Estimates, from a fitted model

For each compound: ML-estimated static permittivity; ML-estimated thermal conductivity [W/(m K)]; ML-estimated formation energy [eV/at.]
Ca4NdBi3O10, 21.7 1.25 -2.5
NdTiNbO6, 34.7 2.06 -3.3
K2Ni(SO3)2, 6.0 2.51 -1.7
CaZr(PO4)2, 9.9 3.77 -3.2
Ce0.0025Hf0.2475Zr0.25Ti0.25Sn0.25O2, 27.7 2.92 -3.2
GdHfTaO6, 25.6 3.11 -3.6
ClGdO3Se, 9.1 1.95 -2.3
K2CaTiO4, 10.6 2.49 -2.8
Ga3P3H13CO19, 5.9 1.52 -1.7
MnFeF5 (No. 15), 8.2 2.94 -2.7
FCl, 3.65 1.77 -0.50
H2S0.02Se0.98, 5.2 2.91 -0.09
Eu(PS3)2, 8.6 1.57 -0.9
TaTiFeO6, 37.9 3.87 -2.8
Sr2LaSbO6, 17.8 2.07 -3.0
lutetium scandate, 24.1 3.33 -3.9
Zn2EuGe2O7, 9.1 2.85 -2.2
Sr5Sb1.32Nb2.68O15, 28.6 1.41 -3.0
As2GaLiS7, 9.0 1.57 -0.46
BaEuCoSn2S8, 14.2 0.92 -1.2
Ca2La2O5 (No. 2), 25.6 2.12 -3.5
CeNbTiO6, 38.4 2.21 -3.4
Ca3GdTa3O12, 28.7 1.44 -3.4
Cu2InNbSc0.0216La0.0144O6.054, 17.9 2.82 -1.8